Task: estimate the ML-r2SCAN+rVV10 result for the Sr4LaTe5 (001) surface (I4/m).
Answer: surface energy 0.48 J/m2

Q: What does ML-DFT (PBEsol) give for the Ta3BN2 (150) surface (Immm)?
A: The surface energy is 1.96 J/m2.

Q: What does ML-r2SCAN meta-GGA give for the (20-21) surface of NiB4 (P63/mmc)?
A: The surface energy is 1.73 J/m2.

Q: What does ML-r2SCAN+rVV10 give for the (001) surface of NiPt5Te12 (C2/m)?
A: The surface energy is 0.28 J/m2.